Estimates, from a fitted model

Columns: ML-estimated band gap [eV]; ML-estimated melting point [K]; ML-estimated Debye characteristic temperature [kelvins]; ML-estimated static dielectric constant
NaInS0.36Se1.64 = 2.6 1100 230 15.8
ZnSn0.9Si0.1P2 = 1.7 1200 370 12.3
Cu2GaNbB4O12 = 2.8 1400 550 9.4
Ce3N4 = 1.5 2000 370 29.4
Tl2TeS0.75Se2.25 = 1.2 660 130 35.1
Ba3GeRu2O9 = 0.62 1700 350 25.3
SnCu2K2Se4 = 1.4 1000 190 11.4
Ba3Ho0.2Er1.8P4S16 = 3.3 1300 240 10.2
Cu0.5GePb1.75S3.5O0.5 = 1.6 1000 200 29.2
Cu3RuPbS7 = 0.79 970 250 14.3
NdTeO4 = 3.6 1700 380 15.5
Ga0.8Co0.2NiCr0.028O3 = 1.8 1500 530 14.1
Mg0.19Fe0.81O = 1.8 1800 520 17.7
BiLiSe2 (R-3m, rhombohedral) = 0.35 1100 210 97
Cd0.77Ca0.23S = 2.7 1600 230 9.7
Rb2Ge6PbO15 = 3.6 1400 360 10.0
La3WBr1.2Cl1.8O6 (P6_3/m, hexagonal) = 3.7 1700 300 17.6
Ge0.06Te0.18Pb0.94Se0.82 = 0.24 1200 170 325
PdIn3Al3Sc12Se29 = 1.2 1400 250 16.0
MgSrSiSe4 (Fdd2, orthorhombic) = 3.2 1300 240 9.9
AgGa3K2Te6 = 1.1 940 160 11.8
Sn0.37Ge0.63Se = 1.0 860 200 26.6
Al0.88Ga0.12N = 5.6 2500 880 9.3
MgHg1.94Cd0.06Te3 = 0.8 980 150 14.8